Machine-learning estimates, not calculations

Calculations on RuGe (100) with a Zr$_9$S$_2$ (001) overlayer with ML-estimated r2SCAN+rVV10 (remark: this method failed a lab check: work of separation) yield a separation work of 4.27 J/m^2.